## LiTa3O6(SeO3)2 in P-3m1, (10-12) surface, from the bulk band edges
ML-r²SCAN results
ionization energy: 8.1 eV